Machine-learning estimates, not calculations

[estimated r2SCAN] Si2N2O, Ta_int carrying total charge 0, orthorhombic: migration barrier = 0.98 eV
[ML-estimated r2SCAN] fluorite CaF2, +1 state of N(F) diffusing via V(F): energy barrier for diffusion (excluding formation) = 1.17 eV
[ML-predicted HSE06] α-Al2O3 (R-3c), Ca_Al-P_O complex: neutral-state association energy = 2.73 eV
[estimated HSE06] zinc-blende ZnSe, Ag_Zn-V_Se pair (remark: shallow levels aren't counted): ε(+1/-1) above the valence band maximum = 1.51 eV
[ML-estimated r2SCAN] GaSb (F-43m), S interstitial carrying total charge -2, zinc-blende: kinetic barrier to long-range diffusion = 1.1 eV
[estimated HSE06] h-BN, complex of Sn replacing a B atom and an extra, interstitial N atom (remark: shallow levels aren't counted): ε(-1/-2) − E_V = 3.88 eV
[ML-estimated HSE06] hafnon, HfSiO4, As_O substitutional defect next to one Lu atom in place of a host Hf atom: binding energy (positive if they attract) (As_O(+2) + Lu_Hf(-1) → As_O–Lu_Hf(+1)) = 1.06 eV
[surrogate HSE06] MgO (Fm-3m), Be interstitial adjacent to the Lu_Mg substitutional defect: energy gain upon Lu_Mg(0) + Be_i(0) + e⁻ → Lu_Mg–Be_i(-1) = 0.79 eV